Learned estimates of DFT results for possibly hypothetical materials (not first-principles results)

With ML-RPBE, we obtain for the (301) face of Au8Ge (I4/mmm) an adsorption energy of S by RPBE of -0.23 eV.
With ML-r²SCAN with HSE06 band edges, we obtain for the point defect Li_Zn in ZnSiAs2 (I-42d) (remark: further charges may be stable) a transition level above valence band (0/-1) of 0.03 eV.